# Surrogate-model predictions for materials that may not exist

We ran ML-HSE06+SOC on the AlAs/GaSb0.1875As0.8125 interface on ZnS(001) (remark: this method failed a lab check) and found that its conduction band discontinuity ΔE_c (positive if higher in GaAs0.8125Sb0.1875) is 0.29 eV.